rhombohedral Sc2Ge5O13 [R3, rhombohedral]; ML-r²SCAN; formation energy: -2.29 eV atom⁻¹
orthorhombic Na3ScIr2O7 [Pnma, orthorhombic]; ML-r²SCAN; formation energy: -1.79 eV atom⁻¹
rhombohedral AsPO4 [R3, rhombohedral]; ML-r2SCAN+rVV10; formation energy: -1.90 eV atom⁻¹
tetragonal RhAlZn5 [P4/mmm, tetragonal]; ML-r²SCAN; formation energy: -0.23 eV atom⁻¹